# Values estimated by a neural network for possibly hypothetical materials

ML-HSE gives W on Ta's site in AgTaO3 (space group R-3c) (remark: further charges may be stable) a transition level above valence band (+1/0) of 2.9 eV.